A fitted model's guesses for materials that may not exist:

We ran ML-r2SCAN meta-GGA on CsHS2O6F2 [P-1] and found that its r²SCAN energy gap without spin-orbit interaction is 6.63 eV. We ran ML-r2SCAN+rVV10 on F-43m HfPdSn(110) on P-6m2 InSe(0001) and found that its shortest interatomic distance across the interface is 2.57 Å. We ran ML-r2SCAN meta-GGA on orthorhombic Sr8ScNi16Rh3Au4 [#42] and found that its optical absorption per unit volume of a small spherical particle in water between 700 and 1350 nm is 5.17 μm²/μm³. We ran ML-r2SCAN+rVV10 on MoSe2(0001) deposited on Bi4Te3(10-14) and found that its shortest interatomic distance across the interface is 3.34 Å. We ran ML-r2SCAN meta-GGA on Sr8Cu16Si7SnP8 [I4mm] and found that its longitudinal wave velocity is 5.38 km/s. We ran ML-r2SCAN meta-GGA on hexagonal Mn2Si2C3N [#194] and found that its volume is 9.53 Å^3/atom. When ZnLa6 [R-3m] is calculated with ML-r2SCAN meta-GGA, the visible light transmittance of a 10 nm film is 19.0 %. We ran ML-r2SCAN meta-GGA on tetragonal YNiZnIn2 [#119] and found that its vm is 1.87 km/s. When tetragonal Na2MgSnSe4 [#82] is calculated with ML-r2SCAN meta-GGA, the elastic constant C44 is 10.9 GPa. When tetragonal TbBi2O4I [#123] is calculated with ML-r2SCAN meta-GGA (remark: 4f levels left out), the predicted minimum vertical band gap in the presence of SOC is 1.65 eV. When hexagonal Ba8Ti4FeMo3O24 [#194] is calculated with ML-r2SCAN+U, the splitting between the top valence band and the next same-spin band is 0.008 eV. We ran ML-r2SCAN meta-GGA on tetragonal MgAu4Zn2Mn [#123] and found that its θD is 186 K.